Surrogate-model predictions

formula, functional, ideal work of separation (W_sep) [J/m²]
γ-Li₃PO₄(110)/orthorhombic SrSi₆N₈(110) junction, ML-r²SCAN+rVV10, 1.6
R-3m NaScO2(10-14) on F-43m Li2AgSb(100), ML-r²SCAN+rVV10, 0.9